# Properties predicted by machine learning (not simulated directly)

Sr₅Sb₂O₂(100) surface (Pnma, No. 62) by ML-r²SCAN → surface energy 0.61 J m-2
film of BeSe(110) on Ba₃As₁₄(010) by ML-r²SCAN+rVV10 with HSE06 band edges → valence band offset (film relative to the substrate) -0.59 eV
Sc₃BSb (Pm3̄m, No. 221) by ML-r²SCAN → electron-phonon resistivity at 300 K 38.5 μΩ-cm
melt-quenched amorphous YLaOx (Y:La = 85:15) by ML-r²SCAN+rVV10 (remark: a learned potential made the glass) → energy of formation from the elements -3.77 eV atom⁻¹
NbCl₅ (P1, No. 1) by ML-r²SCAN+rVV10 (remark: without LO-TO splitting) → highest-frequency Γ mode without LO–TO splitting 430 cm^-1
Mg₃AlN₃ (P4/mmm, No. 123), Pd atom occupying an Al lattice site (Pd_Al) by an ML model of the study of a defect (r²SCAN, against HSE06's band edges, with one trapped carrier's self-interaction removed) (remark: further charges may be stable) → E_form (mid-gap Fermi level, growth conditions favoring the defect) 2.94 eV
Mn₂SnO₆ (P3̄1m, No. 162) by ML-r²SCAN+U and HSE06 → static dielectric constant κ 17.2
BiSnIrO₆ (P3̄1c, No. 163), neutral vacancy on the Bi sublattice (V_Bi), Bi-rich by ML-r²SCAN → formation enthalpy 4.74 eV
LiMg2RhF8 (P-421m) by ML-HSE → estimated bandgap energy 4.24 eV
HRhO2 (R-3m), neutral H vacancy, H-rich by ML-r²SCAN → formation enthalpy 1.17 eV
film of Ba₄As₂O(001) on GaO₂H(100) by ML-r²SCAN+rVV10 with HSE06 band edges → valence band offset (film relative to the substrate) 4.48 eV
TaSe₃ (2L) by ML-r²SCAN+rVV10 (remark: this method failed a lab check) → energy per unit area required to separate the layers 0.381 J m-2
ZnSnP₂ (I4̄2d, No. 122), Zn–Sn antisite pair, charge: 0 by ML-r²SCAN → antisite pair formation energy (nearby sites) 0.84 eV
Mn₆Ni₁₆Zr₇ (Fm3̄m, No. 225), Mn–Ni antisite pair, charge: 0 by ML-r²SCAN → antisite pair formation energy (nearby sites) 0.39 eV
β-Al₀.₅In₀.₂₅Ga₁.₂₅O₃/β-Ga₁.₅Al₀.₅O₃ heterojunction on a (010) β-Al₀.₇₅Ga₁.₂₅O₃ substrate by an ML model of a dielectric-dependent hybrid with spin–orbit coupling (remark: this method failed a lab check) → valence band offset (first layer relative to the second layer) 0.07 eV
amorphous As48Y31Ta21 oxide by ML-r²SCAN (remark: a learned potential made the glass) → estimated electronic gap counting tail states 3.75 eV
In₀.₃₇₅Al₀.₃₇₅Ga₀.₂₅As/Al₀.₆₈₇₅In₀.₃₁₂₅As heterojunction on a (001) GaAs substrate by ML-HSE06 with spin–orbit coupling (remark: this method failed a lab check) → valence band offset (first layer relative to the second layer) 0.17 eV
Al(111) deposited on LiPd(0001), lattice match 3 by ML-r²SCAN+rVV10 (remark: this method failed a lab check) → work per unit area to separate the interface into two free surfaces 3.37 J m-2
melt-quenched amorphous In₀.₇₂Zn₀.₂₂Zr₀.₀₆O₁.₄₂ by ML-r²SCAN+rVV10 (remark: a learned potential made the glass) → energy of formation from the elements -1.86 eV atom⁻¹
C₇H₁₄Ag₂N₄S₂ (P1, No. 1) by ML-r²SCAN+rVV10 → CBM effective mass 1.87 m_0
Y₄ZnAg₄Hg₇S₁₆ (P2/m, No. 10) by ML-HSE → E_form -0.86 eV atom⁻¹
amorphous SiO2/HfO2 with an oxide layer of 50% La and 50% Pa by ML-r²SCAN (remark: a learned potential made the glass; this method failed a lab check; the HfO2 is largely crystalline) → Vt shift -0.347 V
AgTaCuS₄ (Pmma, No. 51) by ML-r²SCAN+rVV10 → modulus of rigidity 19.2 GPa
CaMnO₂(011̄2) surface (P3₁21, No. 152) by ML-r²SCAN → ionization energy 3.55 eV